Machine-learning estimates, not calculations

Compound & Space group & Case & Functional & Remark & Result \\
\hline
beta-trisilicon tetranitride & - & defect pair of a Fe substitutional on Si and a Sn substitutional on Si (Fe$_{Si}$–Sn$_{Si}$) & surrogate hybrid DFT (HSE06) & shallow levels aren't counted & (0/-) charge transition level above the VBM 1.27 eV \\
2H-moly disulfide & - & defect pair of a Hf substitutional on Mo and an O substitutional on S (Hf$_{Mo}$–O$_{S}$) & ML-predicted hybrid DFT (HSE06) & shallow levels aren't counted & (0/-) charge transition level above the VBM 0.21 eV \\
cuprite red copper oxide & - & defect pair of a Sn substitutional on Cu and an interstitial Ni atom (Sn$_{Cu}$–Ni$_{i}$) & ML-predicted hybrid DFT (HSE06) & shallow levels aren't counted & (2+/+) charge transition level above the VBM 0.14 eV \\
rutile germanium(IV) oxide & - & defect pair of a C substitutional on Ge and an Y substitutional on Ge (C$_{Ge}$–Y$_{Ge}$) & surrogate hybrid DFT (HSE06) & shallow levels aren't counted & (0/-) charge transition level above the VBM 1.08 eV \\
α-aluminum(III) oxide & R$\bar{3}$c & defect pair of a Be substitutional on Al and a Ti substitutional on Al (Be$_{Al}$–Ti$_{Al}$) & ML-predicted hybrid DFT (HSE06) & shallow levels aren't counted & (0/-) charge transition level above the VBM 4.63 eV \\
monoclinic hafnium(IV) oxide & - & defect pair of a B substitutional on Hf and a La substitutional on Hf (B$_{Hf}$–La$_{Hf}$) & surrogate hybrid DFT (HSE06) & shallow levels aren't counted & (+/0) charge transition level above the VBM 0.55 eV \\
InGaZnO4 & P2/m & Ag on In's site next to interstitial F, an ordered alloy & ML-hybrid DFT (HSE06) & shallow levels aren't counted & (2-/3-) charge transition level above the VBM 2.04 eV \\
ordered Hf$_{0.5}$Zr$_{0.5}$O$_2$ & Pc & defect pair of a W substitutional on Hf and an interstitial Na atom (W$_{Hf}$–Na$_{i}$), ordered mixed crystal & ML-predicted hybrid DFT (HSE06) & shallow levels aren't counted & (3-/5-) charge transition level above the VBM 5.36 eV \\